A vacant Lu site in rhombohedral Lu$_{6}$CrO$_{12}$ (#148) was studied in ML-r2SCAN with HSE06 band edges (remark: further charges may be stable), where its transition level above valence band (+1/0) equals 0.8 eV.
Within ML-DFT-r2SCAN, tetragonal Ca$_{5}$Pt$_{2}$Ag (#140) is found to have a predicted band gap of 0.0 eV.
Within ML-r2SCAN, quasi-harmonic to first order, monoclinic C$_{6}$H$_{13}$O$_{3}$P (#11) is found to have a mean linear thermal expansion at 300 K by r2SCAN of 27 10⁻⁶/K.
Within ML-HSE06 + SOC, an In$_{0.3125}$Al$_{0.6875}$As$_{0.25}$P$_{0.75}$/AlP$_{1-x}$Sb$_{x}$ (x = 0.625) heterostructure, coherently strained to (110)-oriented GaAs (remark: this method failed a lab check) is found to have an electron barrier from the first layer into the second of -0.2 eV.
Within ML-r2SCAN+rVV10, the (011) surface plane of monoclinic KCOF$_{3}$ (#14) is found to have a surface energy of 0.2 J/m².
The (310) surface of Cd2LaMoO5N (Cmc21) was studied in ML-DFT-r2SCAN, where its ionization potential equals 5.7 eV.
A vacant Zn site in tetragonal Li$_{2}$ZnSiTe$_{4}$ (#121) (at the allowed chemical potentials that minimize its formation energy) was studied in ML-r2SCAN+rVV10 with HSE06 band edges (remark: further charges may be stable), where its formation energy with Fermi level in mid gap equals 1.0 eV.
Within ML-r2SCAN+rVV10 with HSE06 band edges, substitutional Al on the Ge site in orthorhombic GeSe (#62) (remark: further charges may be stable) is found to have a transition level above valence band (+1/0) of 0.6 eV.
orthorhombic Zr$_{4}$C$_{2}$BiS (#31) was studied in ML-DFT-r2SCAN, where its energy of formation equals -1.1 eV per atom.
Within ML-DFT-HSE06, monoclinic RbRh$_{3}$O$_{7}$(O$_{2}$) (#12) is found to have a predicted band gap of 0.1 eV.
the InAlAs$_{2}$(110)–TaS$_{2}$ interface was studied in ML-r2SCAN with HSE06 band edges (remark: this method failed a lab check), where its electron barrier equals 0.6 eV.
tetragonal CuIn$_{3}$P$_{2}$Te$_{2}$ (#115) was studied in ML-DD-r2SCANH with spin-orbit coupling, where its predicted band gap equals 0.7 eV.
Within ML-DFT-r2SCAN, hexagonal Rb$_{3}$EuSi$_{2}$O$_{7}$ (#194) is found to have a hole mass of 7 m_e.
Within ML-DFT-r2SCAN, tetragonal LaMgB$_{12}$ (#123) is found to have a bulk modulus of 167 GPa.
Within ML-r2SCAN+rVV10, NaF(100) (Fm$\bar{3}$m) deposited on ZrTe(10$\bar{1}$1) (P$\bar{6}$m2), coincidence cell 2 (remark: this method failed a lab check) is found to have a work of separation of 0.7 J/m².
The (110) surface plane of tetragonal K$_{2}$HgGeSe$_{4}$ (#121) was studied in ML-DFT-r2SCAN, where its surface energy equals 0.3 J/m².
Within ML-DFT-r2SCAN, Co3Ni2 (P4/mbm) is found to have a resistivity at 300 K of 2.6 μΩ cm.
Ti2MoB5 (Cmcm) was studied in ML-DFT-r2SCAN, where its bulk modulus equals 278 GPa.
rhombohedral IrB$_{2}$ (#166) was studied in ML-DFT-r2SCAN (remark: without LO-TO splitting), where its top optical phonon equals 855 cm⁻¹.
Within ML-HSE06 + SOC, an In$_{x}$Ga$_{1-x}$P (x = 0.5)/In$_{0.4375}$Al$_{0.3125}$Ga$_{0.25}$P heterostructure, coherently strained to (110)-oriented In$_{0.275}$Al$_{0.725}$As (remark: this method failed a lab check) is found to have a hole barrier from the first layer into the second of 0.1 eV.
Within ML-DFT-HSE06, rhombohedral LaScO$_{3}$ (#167) is found to have a static permittivity of 40.
amorphous Al$_{2}$O$_{3}$-La$_{2}$O$_{3}$-HfO$_{2}$ (molar ratio 74:18.3:7.7) was studied in ML-r2SCAN with HSE06's shift (remark: a learned potential made the glass; this method failed a lab check), where its predicted Tauc gap equals 6.2 eV.
Within ML-r2SCAN+rVV10, the (011) surface of FrTl4Br5 (Immm) is found to have a surface energy of 0.2 J/m².
trigonal Rb$_{4}$CaP (#164) was studied in ML-DFT-r2SCAN, where its shear modulus equals 3.6 GPa.